Estimated by a model fitted to DFT

surrogate HSE06 gives As migration by the interstitial mechanism in CaF2 (space group Fm-3m) (fluorite-type, charge -1) a migration barrier of 0.65 eV.
surrogate r2SCAN predicts that nickel-vacancy-assisted migration of nickel-site beryllium in cubic nickel disilicide (space group Fm-3m) (fluorite-type) has a migration barrier of 3.05 eV.
ML-estimated r2SCAN predicts that chromium diffusing interstitially in cubic GeSi (space group F-43m) (ordered zinc-blende, +3 charge state) has a migration barrier of 1.26 eV.
ML-HSE06 gives phosphorus-vacancy-assisted migration of phosphorus-site nitrogen in cubic gallium phosphide (space group F-43m) (zinc-blende, +1 charge state) a migration barrier of 2.83 eV.
ML-estimated HSE06 predicts that Au migration by the interstitial mechanism in YOF (space group R-3m) (rhombohedral, charge -1) has a migration barrier of 1.41 eV.
ML-predicted r2SCAN predicts that tantalum-vacancy-assisted migration of tantalum-site hafnium in hexagonal tantalum nitride (space group P-6m2) (WC-type) has a migration barrier of 4.12 eV.
ML-estimated r2SCAN predicts that W migration by the vacancy mechanism in ZnSe (space group F-43m) (zinc-blende, on Zn's site, paired with a vacancy of Zn, charge -2) has a migration barrier of 1.7 eV.
ML-r2SCAN predicts that zirconium-vacancy-assisted migration of zirconium-site gallium in cubic zirconium nitride (space group Fm-3m) (rock-salt) has a migration barrier of 3.66 eV.
ML-predicted r2SCAN gives oxygen-vacancy-assisted migration of oxygen-site nitrogen in monoclinic hafnium oxide (space group P2₁/c) (monoclinic, -1 charge state) a migration barrier of 3.03 eV.
ML-r2SCAN predicts that silicon-vacancy-assisted migration of silicon-site vanadium in cubic silicon carbide (space group F-43m) (3C, neutral) has a migration barrier of 5.14 eV.
surrogate r2SCAN gives N migration by the interstitial mechanism in YF3 (space group Pnma) (orthorhombic, charge +1) a migration barrier of 0.87 eV.
ML-estimated r2SCAN gives molybdenum diffusing interstitially in cubic zinc telluride (space group F-43m) (zinc-blende, +1 charge state) a migration barrier of 1 eV.
ML-r2SCAN gives bromine diffusing interstitially in tetragonal zirconium silicate (space group I4₁/amd) (zircon-type, +1 charge state) a migration barrier of 0.27 eV.
surrogate r2SCAN gives hydrogen diffusing interstitially in tetragonal tin monoxide (space group P4/nmm) (tetragonal, -1 charge state) a migration barrier of 0.57 eV.
ML-predicted r2SCAN gives Cd migration by the vacancy mechanism in GaSb (space group F-43m) (zinc-blende, on Ga's site, paired with a vacancy of Ga, charge +2) a migration barrier of 1.66 eV.
ML-r2SCAN gives B migration by the vacancy mechanism in ZnO (space group P63mc) (wurtzite, on Zn's site, paired with a vacancy of Zn, charge -1) a migration barrier of 1.85 eV.
ML-predicted HSE06 gives F migration by the interstitial mechanism in TiO2 (space group P42/mnm) (rutile, charge +1) a migration barrier of 1.94 eV.
ML-estimated HSE06 predicts that bromine diffusing interstitially in cubic aluminum arsenide (space group F-43m) (zinc-blende, +1 charge state) has a migration barrier of 1.34 eV.
surrogate r2SCAN predicts that P migration by the interstitial mechanism in BeO (space group P63mc) (wurtzite, charge -1) has a migration barrier of 1.51 eV.
estimated r2SCAN predicts that Sc migration by the interstitial mechanism in La2O3 (space group P-3m1) (hexagonal, charge +3) has a migration barrier of 1.35 eV.
ML-r2SCAN gives zirconium diffusing interstitially in cubic indium phosphide (space group F-43m) (zinc-blende, +2 charge state) a migration barrier of 1.5 eV.
estimated HSE06 gives manganese diffusing interstitially in cubic silicon (space group Fd-3m) (diamond-cubic, +2 charge state) a migration barrier of 0.84 eV.
surrogate HSE06 gives Be migration by the interstitial mechanism in BN (space group F-43m) (zinc-blende, charge +2) a migration barrier of 1.59 eV.
ML-predicted r2SCAN predicts that Ru migration by the interstitial mechanism in InGaAs2 (space group P-4m2) (ordered zinc-blende, charge +1) has a migration barrier of 0.63 eV.